Values estimated by a neural network (not simulated directly)

With ML-r2SCAN+rVV10 with HSE06 band edges, we obtain for the K<sub>i</sub> defect in KGaS<sub>2</sub> (potassium gallium disulfide) in R-3m, rhombohedral (under the most favorable growth conditions for the defect) (remark: further charges may be stable) a formation energy in the +1 charge state with the Fermi level at the valence band maximum of 0.7 eV. With ML-r2SCAN+rVV10 with HSE06 band edges, we obtain for the Cr<sub>Cu</sub> defect in Cu<sub>2</sub>Al<sub>2</sub>Te<sub>3</sub>Se in C2, monoclinic (under the most favorable growth conditions for the defect) (remark: further charges may be stable) a formation energy in the +1 charge state with the Fermi level at the valence band maximum of 0.8 eV. With ML-r2SCAN with HSE06 band edges, we obtain for V on Y's site in Y3GaS6 in Cmc21 (in the growth that favours it most) (remark: further charges may be stable) a formation energy in the +1 charge state with the Fermi level at the valence band maximum of 0.2 eV. Calculations on the Sn<sub>In</sub> defect in stannite-type CuZn<sub>2</sub>InSe<sub>4</sub> (under the most favorable growth conditions for the defect) with ML-r2SCAN with HSE06 band edges (remark: further charges may be stable) yield a formation energy in the +1 charge state with the Fermi level at the valence band maximum of -0.3 eV. With ML-r2SCAN with HSE06 band edges, we obtain for S on P's site in AlGeP in P3m1 (in the growth that favours it most) (remark: further charges may be stable) a formation energy in the +1 charge state with the Fermi level at the valence band maximum of 0.1 eV. With ML-r2SCAN+rVV10 with HSE06 band edges, we obtain for the S<sub>i</sub> defect in Mg<sub>5</sub>SeS<sub>4</sub> in R3m, rhombohedral (under the most favorable growth conditions for the defect) (remark: further charges may be stable) a formation energy in the +1 charge state with the Fermi level at the valence band maximum of 1.2 eV. Calculations on the O<sub>S</sub> defect in KAgTiS<sub>3</sub> in Pnma, orthorhombic (under the most favorable growth conditions for the defect) with ML-r2SCAN with HSE06 band edges (remark: further charges may be stable) yield a formation energy in the +1 charge state with the Fermi level at the valence band maximum of 0.9 eV. Calculations on the Sn<sub>Ga</sub> defect in Ga<sub>2</sub>ZrO<sub>5</sub> in Cmcm, orthorhombic (under the most favorable growth conditions for the defect) with ML-r2SCAN with HSE06 band edges (remark: further charges may be stable) yield a formation energy in the +1 charge state with the Fermi level at the valence band maximum of -3.1 eV. With ML-r2SCAN with HSE06 band edges, we obtain for Al on Be's site in BeCdSi2P4 in I-4 (in the growth that favours it most) (remark: further charges may be stable) a formation energy in the +1 charge state with the Fermi level at the valence band maximum of -1.2 eV. With ML-r2SCAN with HSE06 band edges, we obtain for the Sn<sub>P</sub> defect in Ca<sub>3</sub>Ge<sub>2</sub>P<sub>4</sub> in P2<sub>1</sub>/c, monoclinic (under the most favorable growth conditions for the defect) (remark: further charges may be stable) a formation energy in the +1 charge state with the Fermi level at the valence band maximum of 1.2 eV. With ML-r2SCAN with HSE06 band edges, we obtain for As on Ge's site in BeGeP2 in I-42d (in the growth that favours it most) (remark: further charges may be stable) a formation energy in the +1 charge state with the Fermi level at the valence band maximum of 0.1 eV. With ML-r2SCAN+rVV10 with HSE06 band edges, we obtain for the V<sub>F</sub> defect in CsRb<sub>2</sub>Sn<sub>6</sub>F<sub>15</sub> in C2, monoclinic (under the most favorable growth conditions for the defect) (remark: further charges may be stable) a formation energy in the +1 charge state with the Fermi level at the valence band maximum of -1.6 eV. Calculations on a substitutional Sm impurity at the Mg site in Mg₂TaN₃ in C2/c, #15 (under the most favorable growth conditions for the defect) with ML-r2SCAN with HSE06 band edges (remark: further charges may be stable) yield a formation energy in the +1 charge state with the Fermi level at the valence band maximum of -0.4 eV. With ML-r2SCAN with HSE06 band edges, we obtain for the V<sub>Ni</sub> defect in Ni<sub>2</sub>CdMgS<sub>4</sub> in Pmn2<sub>1</sub>, orthorhombic (under the most favorable growth conditions for the defect) (remark: further charges may be stable) a formation energy in the +1 charge state with the Fermi level at the valence band maximum of 1.4 eV. Calculations on the Nb<sub>Zr</sub> defect in Zr<sub>2</sub>OS<sub>3</sub> in C2/m, monoclinic (under the most favorable growth conditions for the defect) with ML-r2SCAN+rVV10 with HSE06 band edges (remark: further charges may be stable) yield a formation energy in the +1 charge state with the Fermi level at the valence band maximum of -0.4 eV. With ML-r2SCAN+rVV10 with HSE06 band edges, we obtain for the H<sub>i</sub> defect in ZnAl<sub>2</sub>Te<sub>4</sub> (zinc aluminum telluride) in I-4, tetragonal (under the most favorable growth conditions for the defect) (remark: further charges may be stable) a formation energy in the +1 charge state with the Fermi level at the valence band maximum of 0.7 eV.